Predictions of a model fitted to DFT for possibly hypothetical materials (not first-principles results).

According to ML-HSE06, Li on Mg's site in BaMg2P2 [P-3m1] (remark: further charges may be stable) has a (0/1−) CTL above the VBM of 0.1 eV.

At the ML-HSE06 level, lithium incorporated on the magnesium sublattice (Li_Mg) in ZnMg3Ge4O12 [No. 155] (remark: further charges may be stable) shows a (0/1−) CTL above the VBM of 0.9 eV.

At the ML-r2SCAN with HSE06 band edges level, thallium incorporated on the antimony sublattice (Tl_Sb) in ordered Ga0.25Al0.75Sb [No. 215] (remark: further charges may be stable) shows a (0/1−) CTL above the VBM of 0.4 eV.

At the ML-HSE06 level, the silver vacancy (V_Ag) in Ag4Sc8AsP3O24 [No. 5] (remark: further charges may be stable) shows a (0/1−) CTL above the VBM of 0.8 eV.

According to ML-HSE06, Sb vacancy in Fe2ScSbS5 [P21] (remark: further charges may be stable) has a (0/1−) CTL above the VBM of 0.5 eV.

At the ML-r2SCAN with HSE06 band edges level, Al vacancy in AgAlS [Pnma] (remark: further charges may be stable) shows a (0/1−) CTL above the VBM of 0.1 eV.

At the ML-r2SCAN with HSE06 band edges level, Cl on S's site in CuSCN [P63mc] (remark: further charges may be stable) shows a (0/1−) CTL above the VBM of 1.0 eV.

According to ML-r2SCAN with HSE06 band edges, an oxygen self-interstitial (O_i) in CaCO3 [No. 167] (remark: further charges may be stable) has a (0/1−) CTL above the VBM of 2.6 eV.

According to ML-r2SCAN with HSE06 band edges, Ga on Ca's site in Ca3Ga4SiO11 [P21] (remark: further charges may be stable) has a (0/1−) CTL above the VBM of 3.8 eV.

At the ML-r2SCAN with HSE06 band edges level, the platinum vacancy (V_Pt) in Pt3Ta2S8 [No. 55] (remark: further charges may be stable) shows a (0/1−) CTL above the VBM of 0.7 eV.

At the ML-r2SCAN+rVV10 with HSE06 band edges level, Se on S's site in Li3InMo3Se5S [P21] (remark: further charges may be stable) shows a (0/1−) CTL above the VBM of 1.7 eV.

According to ML-r2SCAN+rVV10 with HSE06 band edges, gold incorporated on the tin sublattice (Au_Sn) in Sn2HgMgAs4 [No. 82] (remark: further charges may be stable) has a (0/1−) CTL above the VBM of 0.3 eV.

At the ML-r2SCAN with HSE06 band edges level, Al on Hf's site in HfTiO4 [P-1] (remark: further charges may be stable) shows a (0/1−) CTL above the VBM of 1.1 eV.

According to ML-HSE06, vanadium incorporated on the copper sublattice in CuBiO2 [No. 166] (remark: further charges may be stable) has a (0/1−) CTL above the VBM of 1.7 eV.

At the ML-r2SCAN with HSE06 band edges level, a calcium-on-cobalt antisite defect (Ca_Co) in CaFe2O4-type Co2CaO4 (remark: further charges may be stable) shows a (0/1−) CTL above the VBM of 0.8 eV.

According to ML-r2SCAN+rVV10 with HSE06 band edges, phosphorus incorporated on the sulfur sublattice (P_S) in SrS3 [No. 41] (remark: further charges may be stable) has a (0/1−) CTL above the VBM of 0.9 eV.